Throughout this document, values are a machine-learned model's estimates of what the named functional would produce, not calculations or measurements. Some random noise has been added.

The value we adopt for the ML-estimated HSE06 pairing energy (isolated neutral defects minus neutral pair, positive if bound) of germanium containing one Sr atom in place of a host Ge atom and Y substituting for Ge as nearest neighbours is about 2.42 eV.
When Ge (Fd-3m) with a single Al interstitial sitting right next to a single H interstitial is treated with ML-estimated HSE06, the binding energy (energy released when two neutral defects form a neutral pair) is about 1.47 eV.
Here the total binding energy for a dopant-vacancy complex of composition AsC2V in Ge (remark: all defects neutral) is given by ML-estimated HSE06 as 1.7 eV.
With ML-estimated HSE06, the defect-pair binding energy for the Zn-on-Ge substitution directly beside Sn on a host lattice site in Ge (Fd-3m) (remark: all defects neutral) is 0.29 eV.
The ML-estimated HSE06 value of the attachment energy (one extra neutral interstitial joining a neutral cluster, positive if bound) for B at an interstitial site trapped by the Te3V cluster in Si is 1.6 eV.
For the defect binding energy (pair and separate parts all uncharged, positive means bound) of Ta at an interstitial site directly beside the Cr_i defect in Ge (Fd-3m), ML-estimated HSE06 yields about 1.6 eV.
In ML-estimated HSE06, the binding energy (cost of moving the two defects far apart, all species neutral) associated with the nearest-neighbour pair of Ru at a site normally held by Si and the Pt_i defect in SiGe, ordered as zinc blende (the real alloy is random) is 1.62 eV.
ML-estimated HSE06 predicts the neutral-pair binding energy (positive when the pair is more stable than its separate neutral parts) for the Nb_i defect in the first coordination shell of Cu on the Si sublattice in SiGe, ordered as zinc blende (the real alloy is random) to be 2.2 eV.
With ML-estimated HSE06, the pair binding energy for the 1NN complex of the Sc interstitial with a single Y atom replacing Si in SiGe (F-43m) (remark: all defects neutral) is 2.4 eV.
With ML-estimated HSE06, the pair stabilization energy (energy saved by combining two neutral defects into a neutral complex) for SiGe, ordered as zinc blende (the real alloy is random) with the As-on-Si substitution sitting right next to Cu at a site normally held by Si is 0.93 eV.
[ML-estimated HSE06] The interstitial trapping energy (energy before capture minus energy after, neutral charge states throughout) for Au at an interstitial site added to a vacancy whose nearest neighbours include one Sb in germanium is 4.1 eV.
